Surrogate-model predictions

compound, system, functional, binding energy when E_F lies at mid-gap [eV]
cubic GaAs, empty As lattice site directly beside Zr occupying one Ga site, ML-estimated HSE06, 0.68